According to ML-r2SCAN+rVV10, tantalum calcium oxide glass (Ca/(Ta+Ca) = 0.34) (remark: a learned potential made the glass) has a ΔE_form of -3.2 eV/atom.
At the ML-r2SCAN+rVV10 level, lanthanum boron zirconium oxide glass (B/(La+B+Zr) = 0.33, Zr/(La+B+Zr) = 0.13) (remark: a learned potential made the glass) shows a ΔE_form of -3.4 eV/atom.
According to ML-r2SCAN+rVV10, boron aluminum zirconium oxide glass (Al/(B+Al+Zr) = 0.13, Zr/(B+Al+Zr) = 0.13) (remark: a learned potential made the glass) has a ΔE_form of -2.8 eV/atom.
According to ML-r2SCAN+rVV10, yttrium hafnium aluminum oxide glass (Hf/(Y+Hf+Al) = 0.32, Al/(Y+Hf+Al) = 0.22) (remark: a learned potential made the glass) has a ΔE_form of -3.7 eV/atom.
According to ML-r2SCAN+rVV10, tantalum calcium oxide glass (Ca/(Ta+Ca) = 0.5) (remark: a learned potential made the glass) has a ΔE_form of -3.2 eV/atom.
At the ML-r2SCAN+rVV10 level, Ge-Se-As-S glass (25 at.% Se, 23 at.% As and 8 at.% S, balance Ge) (remark: a learned potential made the glass) shows a ΔE_form of 0.0 eV/atom.
At the ML-r2SCAN+rVV10 level, amorphous Y50Si50 oxide (remark: a learned potential made the glass) shows a ΔE_form of -3.4 eV/atom.
At the ML-r2SCAN+rVV10 level, SiLaAlON glass (22.7 at.% Si, 10.7 at.% La, 9.4 at.% Al, 20 at.% O and 37.1 at.% N) (remark: a learned potential made the glass) shows a ΔE_form of -2.0 eV/atom.
According to ML-r2SCAN+rVV10, amorphous Hf66Ta18Al16 oxide (remark: a learned potential made the glass) has a ΔE_form of -3.5 eV/atom.
At the ML-r2SCAN+rVV10 level, strontium zirconium silicon oxide glass (Zr/(Sr+Zr+Si) = 0.35, Si/(Sr+Zr+Si) = 0.21) (remark: a learned potential made the glass) shows a ΔE_form of -3.4 eV/atom.
At the ML-r2SCAN meta-GGA level, Fe-B-Zr glass (19 at.% B and 11 at.% Zr, balance Fe) (remark: a learned potential made the glass) shows a ΔE_form of 0.0 eV/atom.
At the ML-r2SCAN+rVV10 level, Ge-Te-Sb glass (29 at.% Te and 11 at.% Sb, balance Ge) (remark: a learned potential made the glass) shows a ΔE_form of 0.1 eV/atom.
At the ML-r2SCAN+rVV10 level, amorphous Y63Hf24Ta13 oxide (remark: a learned potential made the glass) shows a ΔE_form of -3.7 eV/atom.
According to ML-r2SCAN+rVV10, amorphous P-Si-B-O-N (cation ratio P:Si:B = 44:42:14, N/(N+O) = 0.39) (remark: a learned potential made the glass) has a ΔE_form of -1.9 eV/atom.
According to ML-r2SCAN+rVV10, amorphous Hf69Mg15Zr9Si7 oxynitride with 11% N (remark: a learned potential made the glass) has a ΔE_form of -3.3 eV/atom.
At the ML-r2SCAN+rVV10 level, Se-As-Si-Ga glass (9 at.% As, 8 at.% Si and 4 at.% Ga, balance Se) (remark: a learned potential made the glass) shows a ΔE_form of -0.1 eV/atom.